# Values estimated by a neural network for real and hypothetical materials

* Al15Pd16B (Fm-3m): ML-DFT-r2SCAN formation energy -0.81 eV/atom